This document contains no calculations or measurements, only machine-learned estimates of what each named method would give. Some random noise has been added.

Surrogate HSE06 neutral complex binding energy for cubic BN with the Sb-on-N substitution sitting right next to an interstitial C atom: about 1.63 eV.
Here the work of separation after relaxation for an overlayer of In(101) on CrB-type VB(111) with B impurities at 8.0e14 cm⁻² at the buried interface (remark: not checked against measurements) is given by surrogate r2SCAN as 1.5 J/m2.
Surrogate HSE06 predicts the pair stabilization energy (energy saved by combining two neutral defects into a neutral complex) for one Bi atom in place of a host O atom paired with P substituting for O at nearest-neighbour distance in litharge-type SnO to be about 1.0 eV.
Surrogate HSE06 | GaSb containing an empty Sb lattice site and one N atom in place of a host Sb atom as nearest neighbours | binding energy (cost of moving the two defects far apart, all species neutral) | 0.29 eV
In the case of the S interstitial where amorphous Al2O3 meets Si3Ge(001) (remark: an idealized interface; a learned potential made the glass), the bulk-to-interface transfer energy (dopant energy at the best interface site minus that in the semiconductor) from surrogate r2SCAN is -0.14 eV.
For the nearest-neighbour configuration of Li substituting for Ge and a substitutional Ta atom in Ge (remark: all defects neutral), we find the surrogate HSE06 defect-pair binding energy to be 2.4 eV.
Surrogate r2SCAN predicts the interfacial dopant segregation energy for amorphous SiO2 on Ge(001) with one Na atom in an interstitial position at the interface (remark: an idealized interface; a learned potential made the glass) to be -3.51 eV.
Here the defect-defect binding energy for the nearest-neighbour pair of substitutional F on the Si site and S at an interstitial site in SiGe (remark: all defects neutral) is given by surrogate HSE06 as 3.3 eV.
Q: What is the surrogate HSE06 pairing energy (isolated neutral defects minus neutral pair, positive if bound) for the 1NN complex of the Au adatom with one Fe atom adsorbed on the sheet in monolayer MoTe2? A: about 0.9 eV.
Going by surrogate r2SCAN, the interfacial segregation energy for substitutional Te on the Si site at the interface of Si(111) with an overlayer of WP2 (remark: an idealized interface) should be about -1.1 eV.
Checked the surrogate r2SCAN interface segregation energy for Sb substituting for Ge at the interface that Ge(111) forms with ZrGe2 (remark: an idealized interface) and got about -1.2 eV.
Density functional theory with surrogate HSE06 puts the total association energy (energy released when the vacancy and all dopants come together, all species neutral) for the vacancy-centred Be3AsV cluster in germanium at 3.6 eV.
The surrogate HSE06 number for the neutral-pair binding energy (positive when the pair is more stable than its separate neutral parts) of a complex of the La-on-Zn substitution and the H_i defect at nearest-neighbour separation in crystalline InGaZnO4, with Ga and Zn ordered in rows is 0.60 eV.
